Ru3Zr2Ge(10-10) surface in P63/mmc / ML-r2SCAN / surface energy γ 2.11 J m⁻²